formula	symmetry	theory	surface energy [J m-2]
(001)-oriented TlGaTe2 surface	I4/mcm	ML-r²SCAN+rVV10	0.31